Formula	Space group	Functional	Remark	Band-gap shift per unit pressure [meV/GPa]
Er5Te2S3Br3Cl2	Pmmn	ML-r2SCAN+rVV10	4f levels left out	-57
KGe2V3O9	P6_3/mmc	ML-r2SCAN+U	-	-2
W3Sr6O12Cl2	P-3m1	ML-r2SCAN	-	-3
Zn3MgCsAs2P	Pmm2	ML-r2SCAN	-	0